Surrogate-model predictions for possibly hypothetical materials.

We ran ML-HSE on CuBa(SeO4)2 (space group P21/c) and found that its high-frequency dielectric constant ε_∞ is 2.93.